Approximate values from a learned model for possibly hypothetical materials (not simulated directly):

Formula; Symmetry; Method; Remark; Result
Al0.31Zr0.29La0.22Hf0.18O1.37N0.24 glass; -; ML-r2SCAN+rVV10; a learned potential made the glass; mean bond length 2.16 Å
Na10NbFe7Co4O24; Amm2; ML-r2SCAN+U; -; tensile modulus 174 GPa